Sr₄Cu₃Al intermetallic in R3̄m by ML-r2SCAN → interband ε2 (5 eV) 3.1
Ba₇Ca₂Cu₃Pd₃Y₃ in P2₁/m by ML-r2SCAN → interband ε2 (5 eV) 3.2
Zr₄NbIr₅ intermetallic in P4/mmm by ML-r2SCAN → interband ε2 (5 eV) 15
Rh2InSn in I4/mmm by ML-r2SCAN → interband ε2 (5 eV) 9
Ba₄Ca₃Pa₃As₆ (barium calcium protactinium arsenide) in C2/m by ML-r2SCAN+rVV10 → interband ε2 (5 eV) 7.3
AgGa₅Zn₂ intermetallic in Cm by ML-r2SCAN → interband ε2 (5 eV) 2.6
Ni6AuGe in P4/mmm by ML-r2SCAN → interband ε2 (5 eV) 7.3
BaBe₂H₂ (barium beryllium hydride) in P3̄m1 by ML-r2SCAN → interband ε2 (5 eV) 3.2